Estimated by a model fitted to DFT

A-type La2O3, Ge on the La sublattice in the first coordination shell of one As atom in place of a host La atom by ML-predicted HSE06 (remark: shallow levels aren't counted) => -5/-7 ionization level above the VBM 4.97 eV
monoclinic ZrO2, As on Zr's site next to interstitial H by estimated HSE06 => binding energy of the neutral pair 2.94 eV
α-Al2O3, nearest-neighbor pair of Li in place of one Al atom and a La atom occupying an Al site by ML-HSE06 => binding energy (positive if they attract) (La_Al(0) + Li_Al(-2) → La_Al–Li_Al(-2)) 0.29 eV
zinc-blende AlAs, single La atom replacing Al and the O_As substitutional defect side by side by ML-estimated HSE06 => binding energy, neutral complex from neutral partners 1.2 eV
β-Ga2O3 in C2/m, nearest-neighbor pair of a Nb_Ga substitution and a Mo_Ga substitution by surrogate HSE06 => binding energy of the complex formed via Mo_Ga(0) + Nb_Ga(+1) → Mo_Ga–Nb_Ga(+1) 0.21 eV
3C-SiC, first-neighbour pair formed by one Zr atom in place of a host C atom and B at a site normally held by C by ML-predicted HSE06 (remark: shallow levels aren't counted) => thermodynamic +3/+2 level above the valence band 0.05 eV
diamond cubic Si in Fd-3m, single Te atom replacing Si and one Cr atom in an interstitial position on neighbouring sites by surrogate HSE06 (remark: shallow levels aren't counted) => position of the +2/+1 level above the VBM 0.47 eV
HfZrO4 in Pc, complex of the oxygen vacancy and a manganese interstitial, an ordered alloy by ML-estimated HSE06 (remark: shallow levels aren't counted) => +7/+6 level relative to the VBM 0.83 eV
c-In2O3, N substituting for O and Lu substituting for In on neighbouring sites by estimated HSE06 => charge-conserving binding energy for Lu_In(0) + N_O(+2) → Lu_In–N_O(+2) 0.11 eV
cubic Y2O3, Be_Y-V_O pair by ML-predicted HSE06 => fixed-charge binding energy (q = -3) 0.49 eV
monoclinic HfO2 in P21/c, Y on Hf's site next to interstitial Na by estimated HSE06 (remark: shallow levels aren't counted) => -1/-2 ionization level above the VBM 5.66 eV
C in Fd-3m, vacancy-mediated Ru_C (V_C partner) in the 0 charge state, diamond-cubic by ML-r2SCAN => long-range migration barrier 8.22 eV
GaSb in F-43m, interstitial Pd diffusion, zinc-blende, charge +1 by ML-estimated r2SCAN => migration barrier 0.2 eV
cubic Sc2O3 in Ia-3, vacancy of Sc next to interstitial O by ML-predicted HSE06 (remark: shallow levels aren't counted) => transition level above valence band (-1/-3) 2.24 eV
zircon, ZrSiO4, interstitially diffusing C carrying total charge -2 by estimated r2SCAN => migration energy 1.33 eV
BeO in P63mc, C hopping via vacancies, wurtzite, on O's site, paired with a vacancy of O, charge 0 by surrogate r2SCAN => activation energy for migration 3.3 eV
ZrN, Na_Zr bound to a nearest-neighbour Zr vacancy, rock-salt by estimated r2SCAN => hopping barrier for long-range diffusion 3.55 eV
zinc-blende ZnS, single C atom replacing Zn paired with the Ba-on-Zn substitution at nearest-neighbour distance by ML-estimated HSE06 => fixed-charge binding energy (q = +2) 0.72 eV
BN in F-43m, Ag replacing a B atom paired with a vacancy on the N site by ML-HSE06 => neutral-state association energy 7.96 eV
anatase (TiO2), nearest-neighbour pair of the Mg-on-Ti substitution and the Be_Ti substitutional defect by ML-HSE06 (remark: shallow levels aren't counted) => energy of the 0/-2 transition above the valence band top 1.35 eV
zinc-blende BAs, nearest-neighbour pair of Sb substituting for B and As at an interstitial site by estimated HSE06 => defect-pair binding energy for Sb_B(+1) + As_i(-1) → Sb_B–As_i(0) 0.84 eV
cubic GaP, nearest-neighbour pair of the Al_Ga substitutional defect and the Be interstitial by ML-estimated HSE06 => pair binding energy at total charge 0 0.15 eV
TiN in Fm-3m, Ga migration by the vacancy mechanism, rock-salt, on N's site, paired with a vacancy of N by surrogate r2SCAN => kinetic barrier to long-range diffusion 3.45 eV
bulk 2H-WSe2, O_Se-Mn_i complex by ML-predicted HSE06 => binding energy (positive if they attract) (O_Se(0) + Mn_i(+3) → O_Se–Mn_i(+3)) 0.01 eV
zircon-type hafnium silicate, interstitial vanadium diffusion, q = 0 by estimated r²SCAN => migration barrier 0.9 eV
MgO, Cl interstitial in the +1 charge state, rock-salt by estimated r2SCAN => kinetic barrier to long-range diffusion 1.62 eV
wurtzite GaN, nearest-neighbour configuration of one Se atom in place of a host N atom and As at a site normally held by N by ML-predicted HSE06 => binding energy with pair and constituents neutral 0 eV
α-quartz SiO2 in P3221, Be on Si's site next to P on Si's site by surrogate HSE06 (remark: shallow levels aren't counted) => +1/0 transition level relative to the CBM (downward) 6.7 eV
SnO, Br on interstitial sites with charge +1, tetragonal by ML-predicted r2SCAN => migration barrier 0.79 eV
Si3N4 in P63/m, interstitial B diffusion, β-phase, charge +3 by estimated r2SCAN => diffusion barrier 0.62 eV
Si2N2O in Cmc21, interstitial Cr as a nearest neighbour of the H_i defect by ML-predicted HSE06 (remark: shallow levels aren't counted) => E(+3/+2) − E_VBM 0.43 eV
wurtzite ZnO in P63mc, complex of the C-on-O substitution and Na substituting for Zn at nearest-neighbour separation by surrogate HSE06 (remark: shallow levels aren't counted) => ε(0/-1) above the valence band maximum 1.89 eV